Rough figures, taken from calculations and perturbed at random

α-quartz SiO2, Ga–Ga complex (Ga_Si–Ga_Si) by approximate DFT-HSE06 → pair binding energy (Ga_Si⁰ + Ga_Si⁰ → (Ga_Si–Ga_Si)⁰, energy cost of separating the pair) 0.56 eV
wurtzite GaN [P6_3mc], Sn–Al complex (Sn_Ga–Al_Ga) by approximate DFT-HSE06 → pair binding energy (Al_Ga⁰ + Sn_Ga⁺¹ → (Al_Ga–Sn_Ga)⁺¹, energy cost of separating the pair) -0.14 eV
h-BN [P63/mmc], Be on B's site next to a vacancy of N by approximate DFT-HSE06 → pair binding energy (Fermi energy at the conduction band edge, energy cost of separating the pair) 1.13 eV
cubic BAs [F-43m], Si on B's site next to interstitial H by approximate DFT-HSE06 → pair binding energy (neutral defects, energy cost of separating the pair) 2.1 eV
monoclinic HfO2 [P21/c], F on O's site next to N on O's site by approximate DFT-HSE06 → pair binding energy (F_O⁺¹ + N_O⁺² → (F_O–N_O)⁺³, energy cost of separating the pair) 0.05 eV
beta-Si3N4, C–Al complex (C_N–Al_Si) by approximate DFT-HSE06 → pair binding energy (Al_Si⁻¹ + C_N⁻¹ → (Al_Si–C_N)⁻², energy cost of separating the pair) -1.22 eV
C [Fd-3m], S–P complex (S_C–P_C) by approximate DFT-HSE06 → pair binding energy (P_C⁺¹ + S_C⁰ → (P_C–S_C)⁺¹, energy cost of separating the pair) -0.19 eV
zinc-blende GaAs [F-43m], Ga on As's site next to N on As's site by approximate DFT-HSE06 → pair binding energy (Ga_As⁰ + N_As⁰ → (Ga_As–N_As)⁰, energy cost of separating the pair) 0.48 eV
wurtzite ZnO [P6_3mc], F–Ag complex (F_O–Ag_Zn) by approximate DFT-HSE06 → pair binding energy (Fermi energy at mid-gap, energy cost of separating the pair) 0.82 eV
Si2N2O [Cmc21], vacancy of Si next to interstitial H by approximate DFT-HSE06 (remark: the host may rearrange around v_Si–H_i(+1); v_Si can rearrange into a lower defect) → pair binding energy (V_Si⁰ + H_i⁺¹ → (V_Si–H_i)⁺¹, energy cost of separating the pair) 1.87 eV
alpha-Al2O3, Ti–Ge complex (Ti_Al–Ge_Al) by approximate DFT-HSE06 → pair binding energy (Ge_Al⁺¹ + Ti_Al⁺¹ → (Ge_Al–Ti_Al)⁺², energy cost of separating the pair) -0.04 eV
c-Si, Cr–B complex (Cr_i–B_Si) by approximate DFT-HSE06 → pair binding energy (neutral defects, energy cost of separating the pair) 1.57 eV
diamond-cubic Ge [Fd-3m], Ga on Ge's site next to In on Ge's site by approximate DFT-HSE06 → pair binding energy (Ga_Ge⁻¹ + In_Ge⁻¹ → (Ga_Ge–In_Ge)⁻², energy cost of separating the pair) -0.13 eV
ordered Hf0.5Zr0.5O2 [Pc], Ti–F complex (Ti_Hf–F_O), modeled as an ordered alloy by approximate DFT-HSE06 (remark: the host may rearrange around Ti_Hf(+2)) → pair binding energy (Fermi level at the host's own trapped hole's level, energy cost of separating the pair) 0.23 eV
MgO [Fm-3m], Na on Mg's site next to Ti on Mg's site by approximate DFT-HSE06 → pair binding energy (Na_Mg⁻¹ + Ti_Mg⁺² → (Na_Mg–Ti_Mg)⁺¹, energy cost of separating the pair) 1.06 eV
beta-Ga2O3, Li–In complex (Li_Ga–In_Ga) by approximate DFT-HSE06 (remark: the host may rearrange around In_Ga–Li_Ga(+1)) → pair binding energy (In_Ga⁰ + Li_Ga⁺¹ → (In_Ga–Li_Ga)⁺¹, energy cost of separating the pair) 0.27 eV
cubic In2O3, Si–Mo complex (Si_In–Mo_In) by approximate DFT-HSE06 → pair binding energy (neutral defects, energy cost of separating the pair) -0.06 eV
4H-SiC [P6_3mc], Ge–C complex (Ge_Si–C_Si) by approximate DFT-HSE06 → pair binding energy (Fermi energy at the conduction band edge, energy cost of separating the pair) -0.09 eV
zincblende ZnSe [F-43m], H–Cl complex (H_i–Cl_Se) by approximate DFT-HSE06 → pair binding energy (Fermi energy at mid-gap, energy cost of separating the pair) -0.15 eV
cubic Sc2O3 [Ia-3], H–N complex (H_i–N_O) by approximate DFT-HSE06 (remark: N_O–H_i(+5) may not be converged) → pair binding energy (N_O⁺⁴ + H_i⁺¹ → (N_O–H_i)⁺⁵, energy cost of separating the pair) -0.67 eV
2H-AlN, O–Li complex (O_N–Li_Al) by approximate DFT-HSE06 → pair binding energy (neutral defects, energy cost of separating the pair) 5.57 eV
C-type Y2O3, Hf–Ca complex (Hf_Y–Ca_Y) by approximate DFT-HSE06 → pair binding energy (Ca_Y⁻¹ + Hf_Y⁰ → (Ca_Y–Hf_Y)⁻¹, energy cost of separating the pair) 0.13 eV
InGaZnO4 [P2/m], N–Al complex (N_O–Al_Ga), modeled as an ordered alloy by approximate DFT-HSE06 (remark: the host may rearrange around N_O(+2)) → pair binding energy (Al_Ga⁰ + N_O⁺² → (Al_Ga–N_O)⁺², energy cost of separating the pair) 0.47 eV
monoclinic ZrO2, F–Hf complex (F_i–Hf_Zr) by approximate DFT-HSE06 (remark: Hf_Zr–F_i can rearrange into a lower defect; F_i can rearrange into a lower defect) → pair binding energy (Fermi energy at mid-gap, energy cost of separating the pair) 0.01 eV
rutile SnO2, vacancy–Ta complex (V_Sn–Ta_Sn) by approximate DFT-HSE06 (remark: Ta_Sn–v_Sn(+1) can rearrange into a lower defect; the host may rearrange around Ta_Sn–v_Sn(+1); Ta_Sn–v_Sn can rearrange into a lower defect; v_Sn(0) can rearrange into a lower defect; the host may rearrange around v_Sn(0); v_Sn can rearrange into a lower defect) → pair binding energy (Ta_Sn⁺¹ + V_Sn⁰ → (Ta_Sn–V_Sn)⁺¹, energy cost of separating the pair) 1.41 eV
zincblende AlAs, Te–Si complex (Te_As–Si_Al) by approximate DFT-HSE06 → pair binding energy (Fermi energy at the valence band edge, energy cost of separating the pair) -0.08 eV
Cu2O [Pn-3m], Mg on Cu's site next to N on O's site by approximate DFT-HSE06 (remark: Mg_Cu–N_O(0) has rearranged away from the named sites) → pair binding energy (Mg_Cu⁺¹ + N_O⁻¹ → (Mg_Cu–N_O)⁰, energy cost of separating the pair) 1.17 eV
zincblende ZnS, vacancy–Ag complex (V_Zn–Ag_Zn) by approximate DFT-HSE06 (remark: Ag_Zn–v_Zn can rearrange into a lower defect) → pair binding energy (Ag_Zn⁻¹ + V_Zn⁻² → (Ag_Zn–V_Zn)⁻³, energy cost of separating the pair) -0.81 eV
zinc-blende SiGe [F-43m], P on Ge's site next to a vacancy of Ge, an ordered alloy by approximate DFT-HSE06 (remark: P_Ge–v_Ge(0) can rearrange into a lower defect; P_Ge–v_Ge can rearrange into a lower defect; v_Ge(-1) can rearrange into a lower defect) → pair binding energy (P_Ge⁺¹ + V_Ge⁻¹ → (P_Ge–V_Ge)⁰, energy cost of separating the pair) 0.36 eV